Q: What does ML-r²SCAN+rVV10 give for tetragonal RaSrTi2O6 (I4mm)?
A: The hole density of states mass is 3.31 m_e.

Task: estimate the ML-r2SCAN result for orthorhombic Na2Ni(CO3)2 (Fdd2).
Answer: hole density of states mass 7.5 m_e

Task: estimate the ML-r2SCAN result for tetragonal Sb9O21(AsO4) (I-4).
Answer: hole density of states mass 11.9 m_e

Task: estimate the ML-r2SCAN result for tetragonal KICl8 (P4/nmm).
Answer: hole density of states mass 8.4 m_e

Task: estimate the ML-r2SCAN result for monoclinic Zr6Ti3Be10Zn11N26 (C2).
Answer: hole density of states mass 1.92 m_e

Q: What does ML-r²SCAN+rVV10 give for Ba2LaAlTe5 (Cmc21)?
A: The hole density of states mass is 1.38 m_e.

Q: What does ML-r²SCAN+rVV10 give for Ba2Hf3Te6S26 (C2/m)?
A: The hole density of states mass is 2.94 m_e.

Task: estimate the ML-r2SCAN result for orthorhombic Li2B2Se5 (Cmcm).
Answer: hole density of states mass 2.09 m_e

Task: estimate the ML-r2SCAN result for SrMgH4 (Cmc21).
Answer: hole density of states mass 1.23 m_e

Task: estimate the ML-r²SCAN+U+rVV10 result for orthorhombic CoReCl6 (Pmmm).
Answer: hole density of states mass 6.0 m_e

Task: estimate the ML-r²SCAN+rVV10 result for Mg8HgCd3S12 (P1).
Answer: hole density of states mass 3.34 m_e

Q: What does ML-r²SCAN+rVV10 give for trigonal thallium pyrovanadate (P-3m1)?
A: The hole density of states mass is 1.77 m_e.

Q: What does ML-r2SCAN give for orthorhombic CdDy2CuO5 (Pnma)?
A: The hole density of states mass is 10.9 m_e.

Q: What does ML-r²SCAN+rVV10 give for monoclinic AsF4 (P21/c)?
A: The hole density of states mass is 7.5 m_e.

Task: estimate the ML-r2SCAN result for monoclinic SrSi(AsS4)2 (C2/m).
Answer: hole density of states mass 2.00 m_e

Q: What does ML-r²SCAN+rVV10 give for monoclinic Sc4N2Se3 (C2/m)?
A: The hole density of states mass is 0.80 m_e.

Q: What does ML-r²SCAN+U+rVV10 give for trigonal CrSnSbO6 (P-31c)?
A: The hole density of states mass is 10.0 m_e.

Q: What does ML-r²SCAN+rVV10 give for triclinic C20H36P6NiS2 (P-1)?
A: The hole density of states mass is 9.9 m_e.

Q: What does ML-r2SCAN give for Dy(SO3)Cl (Pnma)?
A: The hole density of states mass is 10.0 m_e.

Task: estimate the ML-r2SCAN result for tetragonal KF2 (I4/mmm).
Answer: hole density of states mass 19.2 m_e

Task: estimate the ML-r2SCAN result for triclinic Ga2O(PO4) (P-1).
Answer: hole density of states mass 5.1 m_e

Q: What does ML-r²SCAN+rVV10 give for triclinic MoBrCl3 (P-1)?
A: The hole density of states mass is 5.5 m_e.

Task: estimate the ML-r2SCAN result for orthorhombic InHfF5 (Pbam).
Answer: hole density of states mass 5.9 m_e

Task: estimate the ML-r²SCAN+rVV10 result for C12H13FO (Cc).
Answer: hole density of states mass 10.3 m_e

Task: estimate the ML-r²SCAN+rVV10 result for triclinic Si15H14Sn4 (P-1).
Answer: hole density of states mass 1.98 m_e

Q: What does ML-r2SCAN give for monoclinic ZrPO4 (Cm)?
A: The hole density of states mass is 5.7 m_e.

Task: estimate the ML-r2SCAN result for monoclinic K2Sc2HfS6 (C2/m).
Answer: hole density of states mass 1.57 m_e

Task: estimate the ML-r²SCAN+rVV10 result for monoclinic Si10H20O6 (P21).
Answer: hole density of states mass 4.8 m_e

Q: What does ML-r2SCAN give for monoclinic SrZrVAsO8 (P2/m)?
A: The hole density of states mass is 7.2 m_e.

Task: estimate the ML-r2SCAN result for NaAcZr2N4 (Cmcm).
Answer: hole density of states mass 1.61 m_e

Task: estimate the ML-r²SCAN+rVV10 result for monoclinic Ba4VAlS6 (C2/m).
Answer: hole density of states mass 5.3 m_e

Task: estimate the ML-r2SCAN result for monoclinic BaSrRuWO6 (Pc).
Answer: hole density of states mass 6.5 m_e